Estimates from a network trained on simulations for possibly hypothetical materials:

Ga4 U1 W1 (R3m) by ML-r²SCAN -> elastic tensor component C12 70 GPa
Zr2NiSb2 (P63mc) by ML-r²SCAN -> elastic tensor component C12 99 GPa
La2 Pd1 S5 (Pbam) by ML-r²SCAN -> elastic tensor component C12 51 GPa
Al2 Ba1 Rh1 (Cmcm) by ML-r²SCAN -> elastic tensor component C12 27 GPa
Al3 Fe1 Hf3 (Cmcm) by ML-r²SCAN -> elastic tensor component C12 86 GPa
Al1 Ba1 La1 O4 (P2₁2₁2₁) by ML-r²SCAN -> elastic tensor component C12 71 GPa
Ag1 Ca1 Mg2 (Cmcm) by ML-r²SCAN -> elastic tensor component C12 31 GPa
Ge3 Pd1 Y4 (Pmm2) by ML-r²SCAN -> elastic tensor component C12 76 GPa
Al5 Cu2 Hf1 (I4/mmm) by ML-r²SCAN -> elastic tensor component C12 66 GPa
Bi1 In1 Sr1 (P4₁2₁2) by ML-r²SCAN+rVV10 -> elastic tensor component C12 24 GPa
LaAg5In (I-4m2) by ML-r²SCAN -> elastic tensor component C12 64 GPa
Ni1 Pt1 Ti1 (P6₃/mmc) by ML-r²SCAN -> elastic tensor component C12 189 GPa